Estimates for ideal, clean interfaces

When FeSe2 (101) covered by CoGa (110) is calculated with estimated r²SCAN+rVV10 (remark: this method failed a lab check: work of separation), the work of separation is 1.39 J/m². When Cmcm CaAg(001) on Im-3m V(111) is calculated with estimated r²SCAN+rVV10, the work of separation is 2.34 J/m². When monoclinic MoO2 (100) covered by Ni3Si (110) is calculated with estimated r²SCAN+rVV10, the work of separation is 2.22 J/m². When I41/amd Zr9S2(101) on Cmcm YGe(010) is calculated with estimated r²SCAN+rVV10, the work of separation is 2.79 J/m². We ran estimated r²SCAN+rVV10 on a film of NiAl (110) on La-ended La2SiO5 (010) (remark: this method failed a lab check: a work of adhesion's change between two substrates) and found that its work of separation is 1.51 J/m². We ran estimated r²SCAN+rVV10 on ZnSe (110) covered by Lu2Sn2O7 (110) and found that its work of separation is 0.61 J/m². We ran estimated r²SCAN+rVV10 on Pm (0001) covered by HoTl (111) and found that its work of separation is 2 J/m². We ran estimated r²SCAN+rVV10 on P63/mmc Nb2AlC(0001) on R-3m SrCN2(11-20) (remark: this method failed a lab check: work of separation) and found that its work of separation is 1.31 J/m². We ran estimated r²SCAN+rVV10 on Fm-3m Ag(100) on Pa-3 MgTe2(100) (remark: this method failed a lab check: work of separation) and found that its work of separation is 0.82 J/m². We ran estimated r²SCAN+rVV10 on Pd3Sn (111) covered by Pd2B (101) and found that its work of separation is 3.04 J/m². We ran estimated r²SCAN+rVV10 on TaNi3 (100) covered by CaAg (001) and found that its work of separation is 2.5 J/m². When Cs2O (10-14) covered by InP (100) is calculated with estimated r²SCAN+rVV10, the work of separation is 1.04 J/m². When P63/mmc Ru(10-11) on R3m NiS(10-11) is calculated with estimated r²SCAN+rVV10, the work of separation is 3.52 J/m². We ran estimated r²SCAN+rVV10 on Pnma CoB(210) on I-42d CuInS2(110) (remark: this method failed a lab check: work of separation) and found that its work of separation is 1.5 J/m². We ran estimated r²SCAN+rVV10 on GaP (100) covered by ZnAl2Se4 (001) and found that its work of separation is 1.26 J/m². When ZrTe (10-10) covered by Zr2Se (100) is calculated with estimated r²SCAN+rVV10, the work of separation is 0.87 J/m². We ran estimated r²SCAN+rVV10 on BaSe (100) covered by NaI (110) and found that its work of separation is 0.33 J/m². When Th3P4 (110) covered by Mo2N (101) is calculated with estimated r²SCAN+rVV10 (remark: this method failed a lab check: work of separation), the work of separation is 3.76 J/m². We ran estimated r²SCAN+rVV10 on a film of Ga (010) on ThO2 (111) (remark: this method failed a lab check: a work of adhesion's change between two substrates) and found that its work of separation is 0.76 J/m². We ran estimated r²SCAN+rVV10 on Sc4C3 (100) covered by HfO2 (010) [Pbca] and found that its work of separation is 2.69 J/m². We ran estimated r²SCAN+rVV10 on Zr3AlN (001) covered by PdHg (101) and found that its work of separation is 2.84 J/m². When Y2Ti2O7 (100) covered by tetragonal HfO2 (001) is calculated with estimated r²SCAN+rVV10, the work of separation is 2.1 J/m². We ran estimated r²SCAN+rVV10 on P2/c InNbO4(110) on Cmcm Ta3N5(001) and found that its work of separation is 2.67 J/m². We ran estimated r²SCAN+rVV10 on AlN (0001)B covered by KCl (100) and found that its work of separation is 0.85 J/m².